# Properties predicted by machine learning for materials that may not exist (not first-principles results)

Mg3CuMo2S2O16 in P2_1/c was studied in ML-r2SCAN shifted to the HSE06 gap, where its direct absorption at 589 nm equals 0 per μm.
AgBiSnSe3 in P-1 was studied in ML-r2SCAN+rVV10 shifted to the HSE06 gap, where its direct absorption at 589 nm equals 39 per μm.
Within ML-r2SCAN+rVV10 shifted to the HSE06 gap, ordered Ba2As2Se2.5S2.5 in P2_1 is found to have a direct absorption at 589 nm of 1 per μm.
C3As6O6N8 in R3 was studied in ML-r2SCAN shifted to the HSE06 gap, where its direct absorption at 589 nm equals 0 per μm.
K2MgCaBr6 in R3 was studied in ML-r2SCAN+rVV10 shifted to the HSE06 gap, where its direct absorption at 589 nm equals 0 per μm.
Within ML-r2SCAN+U shifted to the HSE06 gap, B7AsO12 in P2_1/c is found to have a direct absorption at 589 nm of 0 per μm.
Within ML-r2SCAN+rVV10 shifted to the HSE06 gap, Cs2SBr4Cl2 in I4/mmm is found to have a direct absorption at 589 nm of 0 per μm.
Within ML-r2SCAN+rVV10 shifted to the HSE06 gap, Mn21Sb3H24N8O8 in C2/c is found to have a direct absorption at 589 nm of 1 per μm.
LiScTe2 in Imma was studied in ML-r2SCAN+rVV10 shifted to the HSE06 gap, where its direct absorption at 589 nm equals 7 per μm.
Within ML-r2SCAN+U shifted to the HSE06 gap, VNi2Pb2F12 in P-31m is found to have a direct absorption at 589 nm of 0 per μm.
NaFeMoAs2P2O14 in P1 was studied in ML-r2SCAN+U shifted to the HSE06 gap, where its direct absorption at 589 nm equals 0 per μm.
Within ML-r2SCAN+rVV10 shifted to the HSE06 gap, LiPH2S2 in C2/m is found to have a direct absorption at 589 nm of 0 per μm.
Within ML-r2SCAN shifted to the HSE06 gap, ZnSiO3 in Pnma is found to have a direct absorption at 589 nm of 0 per μm.
ordered Al4CdTe0.5Se0.5P4 in P2_1/m was studied in ML-r2SCAN shifted to the HSE06 gap + spin-orbit coupling, where its direct absorption at 589 nm equals 0 per μm.
Within ML-r2SCAN shifted to the HSE06 gap, AgPu(PO4)2 in C2/m is found to have a direct absorption at 589 nm of 7 per μm.
Within ML-r2SCAN shifted to the HSE06 gap, KCd2AtO8 in C2/m is found to have a direct absorption at 589 nm of 0 per μm.
Mg2Mn5CoNi3O14 in C2 was studied in ML-r2SCAN+U shifted to the HSE06 gap, where its direct absorption at 589 nm equals 0 per μm.
Within ML-r2SCAN shifted to the HSE06 gap + spin-orbit coupling, elpasolite Rb2KInF6 is found to have a direct absorption at 589 nm of 0 per μm.
C12H8I2N4Fe in Fdd2 was studied in ML-r2SCAN+rVV10 shifted to the HSE06 gap, where its direct absorption at 589 nm equals 0 per μm.
Within ML-r2SCAN+rVV10 shifted to the HSE06 gap, K3AsS3 in P213 is found to have a direct absorption at 589 nm of 0 per μm.
Within ML-r2SCAN+rVV10 shifted to the HSE06 gap, NaCoS2 in C2/c is found to have a direct absorption at 589 nm of 5 per μm.
ThCdAsN in R-3m was studied in ML-r2SCAN shifted to the HSE06 gap, where its direct absorption at 589 nm equals 3 per μm.
Within ML-r2SCAN+rVV10 shifted to the HSE06 gap, N23H27BO4 in P1 is found to have a direct absorption at 589 nm of 0 per μm.
Within ML-r2SCAN+rVV10 shifted to the HSE06 gap, C14H9F2N3O3S in Cmcm is found to have a direct absorption at 589 nm of 0 per μm.
Within ML-r2SCAN+rVV10 shifted to the HSE06 gap, KCeSiSe4 in P2_12_12_1 is found to have a direct absorption at 589 nm of 0 per μm.
Within ML-r2SCAN shifted to the HSE06 gap, Sr2MgO2F2 in I4/mmm is found to have a direct absorption at 589 nm of 0 per μm.
Be2SnSiSb4 in I-4 was studied in ML-r2SCAN shifted to the HSE06 gap, where its direct absorption at 589 nm equals 16 per μm.
ordered Rb0.25Na0.75BeF3 in R32 was studied in ML-r2SCAN+rVV10 shifted to the HSE06 gap, where its direct absorption at 589 nm equals 0 per μm.
NaTlCaF6 in P4_2nm was studied in ML-r2SCAN shifted to the HSE06 gap, where its direct absorption at 589 nm equals 0 per μm.
Within ML-r2SCAN+rVV10 shifted to the HSE06 gap, NaTcH2Br8 in P-1 is found to have a direct absorption at 589 nm of 10 per μm.
CsNaSiSe2S in C2/m was studied in ML-r2SCAN+rVV10 shifted to the HSE06 gap, where its direct absorption at 589 nm equals 0 per μm.
Within ML-r2SCAN+rVV10 shifted to the HSE06 gap, CaZnCl4 in C2/m is found to have a direct absorption at 589 nm of 0 per μm.